Estimates for ideal, clean interfaces

ML-estimated r2SCAN+rVV10 run on LuMg(100) [Pm-3m] covered by YAg(111) [Pm-3m] finished: work of separation = 2.39 J/m²
ML-estimated r2SCAN+rVV10 run on P6/mmm YCo5(10-10) on I41/amd YSi2(101) finished: work of separation = 4.13 J/m²
ML-estimated r2SCAN+rVV10 run on ZnSiO3(100) [C2/c] covered by FePt(101) [P4/mmm] (remark: this method failed a lab check: work of separation) finished: work of separation = 1.12 J/m²
ML-estimated r2SCAN+rVV10 run on FeAs2(001) [Pnnm] covered by ThIr5(10-10) [P6/mmm] (remark: this method failed a lab check: work of separation) finished: work of separation = 3.38 J/m²